Task: estimate the ML-r2SCAN+rVV10 result for CdBe₃Te₄(001) surface in I4̄2m.
Answer: ionization potential 5.40 eV

Q: What does ML-r2SCAN+rVV10 give for Li₃SrCoHf₄O₁₂(112̄0) surface in P3m1?
A: The ionization potential is 5.57 eV.